V(AsO4)F (space group C2/c, No. 15); ML-r2SCAN+U (remark: without LO-TO splitting); top optical phonon 962 cm⁻¹
BaNa2SrNb4N2O10 (space group C2/m); ML-r2SCANh (remark: without LO-TO splitting); top optical phonon 977 cm⁻¹
RbPb2F5 (space group Immm, No. 71); ML-r2SCANh (remark: without LO-TO splitting); top optical phonon 359 cm⁻¹
K2SnFeBr6 (space group I-42m, No. 121); ML-r2SCAN+rVV10 (remark: without LO-TO splitting); top optical phonon 202 cm⁻¹
CaMgFeF6 (space group Pm, No. 6); ML-r2SCAN+U (remark: without LO-TO splitting); top optical phonon 519 cm⁻¹
Ag2SiSe3 (space group Imm2, No. 44); ML-r2SCAN (remark: without LO-TO splitting); top optical phonon 448 cm⁻¹
Rb2MgNiBr6 (space group P2_12_12_1, No. 19); ML-r2SCAN+rVV10 (remark: without LO-TO splitting); top optical phonon 284 cm⁻¹
Zn28Te22As2Se9 (space group P2_12_12_1, No. 19); ML-r2SCAN (remark: without LO-TO splitting); top optical phonon 235 cm⁻¹